Estimates from a network trained on simulations for known or invented materials (not first-principles results).

Crystal  Symmetry  System  Method  Remark  Result
amorphous Ge37As27S23Se13  -  -  ML-r²SCAN with HSE06's shift  a learned potential made the glass; this method failed a lab check  predicted Tauc gap 0.92 eV
Ti8Mn8Co15  F-43m, cubic  (100) slab  ML-DFT-r2SCAN  -  E_surf 2.56 J/m2
CaS  Fm-3m, cubic  iodine dopant on a sulfur site  ML-DFT-HSE06  further charges may be stable  (+/0) defect level above the top of the valence band 3.39 eV
ScAu deposited on ZnO(0001)  -  -  ML-DFT-r2SCAN  -  interfacial energy per unit area (γ_int) -4.13 J/m2
Pd alloyed with Mn (T = 500 K)  -  -  ML-DFT-r2SCAN  -  ΔG_seg at grain boundaries -0.02 eV
PdAg3  I4/mmm, tetragonal  -  ML-DFT-r2SCAN  -  ρ(300 K) 2.10 μΩ-cm
SnSe  Fm-3m, cubic  tin–selenium anti-site defect pair, charge: 0  ML-r²SCAN+rVV10  -  total energy change on exchanging the positions of two nearby atoms 2.16 eV
AlP0.3125As0.6875/In0.3125Ga0.6875P0.875Sb0.125 interface, (110) orientation, at the in-plane lattice constant of Ge  -  -  ML-HSE06 + SOC  this method failed a lab check  valence band step from In0.3125Ga0.6875P0.875Sb0.125 to AlAs0.6875P0.3125 -0.56 eV
BaY4Ag5  P4/mmm, tetragonal  -  ML-DFT-r2SCAN  -  modulus of rigidity 23.8 GPa
CoAs2  P21/c  Mg on As's site, in the growth that favours it most  ML-r²SCAN with HSE06 band edges  further charges may be stable  formation energy with the Fermi level at midgap 1.54 eV
TaPd6Tl5  Cmmm, orthorhombic  -  ML-DFT-r2SCAN  -  bulk modulus 96 GPa
CsCa2VBr8  P-1, triclinic  -  ML-DFT-HSE06  -  predicted VBM–CBM gap 2.79 eV
Zn3BeSe4  I-42m, tetragonal  copper dopant on a zinc site, in the growth environment that most promotes this defect  ML-r²SCAN with HSE06 band edges  further charges may be stable  formation energy with the Fermi level at midgap -0.04 eV
amorphous AlPrO3 on 4H-SiC  -  -  ML-r²SCAN with hybrid band edges  a learned potential made the glass; this method failed a lab check; 4f levels left out  conduction-band offset ΔE_c (AlPrO3 relative to 4H-SiC) 0.72 eV
Ti4MnFe6AsPd2  Pnma, orthorhombic  -  ML-DFT-r2SCAN  -  bulk modulus 144 GPa
Zr3Sn  P63/mmc, hexagonal  tin–zirconium anti-site defect pair, charge: 0  ML-DFT-r2SCAN  -  total energy change on exchanging the positions of two nearby atoms 1.48 eV